Machine-learning estimates for materials that may not exist.

With ML-r2SCAN+rVV10, we obtain for Cr8H8Cl2CoN4S2 (space group C2/c) a m_h* of 7.4 m₀.
With ML-HSE06, we obtain for a LiMo2H11C11N2O10(001) slab (space group P2_1/c) (from the bulk band edges) a VBM depth below vacuum of 7.55 eV.
With ML-r2SCAN+rVV10, we obtain for amorphous Zr57Hf21Y14Ti8 oxide (remark: a learned potential made the glass) a gravimetric density of 6.22 g/cc.
With ML-r2SCAN, we obtain for Sr3Ca3Y4Sb8 (space group Pmma) a ΔH_f of -1.30 eV per atom.